ML-HSE06 with spin–orbit coupling gives the junction between ZnxCd1−xSe (x = 0.375) and CdSe, (001) orientation, at the in-plane lattice constant of ZnTe (remark: this method failed a lab check) a valence band offset of Zn0.375Cd0.625Se with respect to CdSe of 0.07 eV. ML-r²SCAN+rVV10 gives La7Be7Zn8SnRu9 [Pmma] a K_0 of 93 GPa. ML-PBE0 gives a Si dopant on an Al site (Si_Al) in aluminum nitride (AlN) [P6_3mc, hexagonal] (remark: further charges may be stable) a charge-state transition level (1+/0) referenced to the VBM of 5.78 eV. ML-r2SCAN gives a dilute solid solution of vanadium in gallium (Ga) [I4/mmm, tetragonal] a solution energy relative to the elemental solute of -0.19 eV. ML-r2SCAN predicts that La3InO6 [Cmc2_1, orthorhombic] has a high-frequency dielectric constant ε_∞ of 4.20. an ML model of a dielectric-dependent hybrid with spin–orbit coupling gives the junction between BaSnO3 and K0.5Na0.5Ta0.25Nb0.75O3, (001) orientation, at the in-plane lattice constant of SrTiO3 (remark: this method failed a lab check) a conduction band offset of K0.5Na0.5Ta0.25Nb0.75O3 with respect to BaSnO3 of -0.15 eV. ML-r2SCAN gives SrBe4SnO7 [F-43m, cubic] a static dielectric constant of 10.6. ML-r²SCAN+rVV10 predicts that a (111) slab of Bi2Zn13SnO8F24 [P2/m, monoclinic] has a surface energy σ of 0.81 J/m2. ML-r²SCAN and r²SCAN+rVV10 predicts that ordered Mg0.125Zn0.875Te [F-43m, cubic] has a high-frequency dielectric constant ε_∞ of 7.43. ML-DD-RSH-CAM predicts that a Te-site vacancy (V_Te) in aluminum monotelluride (AlTe) [P6_3/mmc, hexagonal] (remark: further charges may be stable) has a charge-state transition level (0/1-) referenced to the VBM of 1.02 eV. ML-HSE06 predicts that a C dopant on an O site (C_O) in octalithium plumbate (Li8PbO6) [R-3, rhombohedral] (remark: further charges may be stable) has a charge-state transition level (0/1-) referenced to the VBM of 3.22 eV. ML-r²SCAN+rVV10 predicts that the Ti2AlC(0001)/TaS2(0001) interface (remark: this method failed a lab check) has a W_sep of 3.80 J/m2. ML-r2SCAN gives In3CrF6 [R-3] a valence-band hole effective mass of 0.85 mₑ. ML-r²SCAN+rVV10 predicts that Si0.47C0.32H0.15O0.06 glass (mass density 2.075 g cm⁻³) (remark: a learned potential made the glass) has a ΔE_form of -0.05 eV/atom. ML-r2SCAN gives silicon magnesium oxynitride glass (Si0.85Mg0.15O0.442N0.939) (remark: a learned potential made the glass) a static relative permittivity of 8.1. ML-r²SCAN and HSE06 predicts that Cs4RuO4 [C2/m, monoclinic] has a static dielectric constant of 10.2. ML-HSE06 with spin–orbit coupling predicts that the junction between In0.3125Ga0.6875As0.3125Sb0.6875 and InxAl1−xP (x = 0.5625), (001) orientation, at the in-plane lattice constant of GaAs (remark: this method failed a lab check) has a conduction band offset of In0.5625Al0.4375P with respect to In0.3125Ga0.6875As0.3125Sb0.6875 of 0.24 eV. ML-r2SCAN predicts that natisite-type lithium titanium silicate has a valence-band hole effective mass of 1.82 mₑ. ML-r2SCAN predicts that a neutral Mn-site vacancy (V_Mn) in MnSn [P2_13, cubic] (in the manganese-rich limit) has a formation enthalpy of 0.42 eV. ML-HSE06 gives Al on P's site in Sr3Al2P4 [C2/c] (remark: further charges may be stable) a charge-state transition level (1+/0) referenced to the VBM of 0.66 eV. ML-r²SCAN+rVV10 gives the Nb2Se3(10-1)/ScTaO4(010) interface (remark: this method failed a lab check) a W_sep of 0.43 J/m2. ML-r²SCAN+rVV10 predicts that amorphous Al62Hf38 oxide (remark: a learned potential made the glass) has a ΔE_form of -3.44 eV/atom. ML-r2SCAN predicts that Ti6C5 [C2/m, monoclinic] (remark: without LO-TO splitting) has a highest phonon wavenumber at q = 0 (without LO–TO splitting) of 735 cm^-1. ML-r2SCAN gives W3Ir5 [Cmmm, orthorhombic] a rigidity modulus of 208 GPa. ML-r2SCAN gives a (10-12) slab of Sc2Zn3Sn [P6_3/mmc, hexagonal] a work function Φ of 3.72 eV. ML-r2SCAN predicts that a (100) slab of V2Pt [Pnma, orthorhombic] has a work function Φ of 4.14 eV. ML-r²SCAN with HSE06 band edges gives HfGe on ZnS(001) (remark: this method failed a lab check) a Schottky barrier height for electrons of 0.98 eV. ML-r²SCAN+rVV10 predicts that Au(001) on YTaO4(010) (M′-fergusonite structure) (remark: this method failed a lab check) has a W_sep of 0.54 J/m2. ML-r²SCAN+rVV10 with HSE06 band edges predicts that Fe2B(001)/BP(110) (remark: this method failed a lab check) has a Schottky barrier height for electrons of 1.17 eV. ML-r2SCAN predicts that Se0.61Hf0.25Sn0.14 glass (remark: a learned potential made the glass) has a static relative permittivity of 22.9. ML-r2SCAN predicts that the (12-32) surface of BeB12N2 [R-3m] has a surface energy σ of 2.99 J/m2. ML-r²SCAN+rVV10 predicts that the RuO2(110)/Cu2O(111) interface, coincidence cell 2 (remark: this method failed a lab check) has a W_sep of 1.62 J/m2.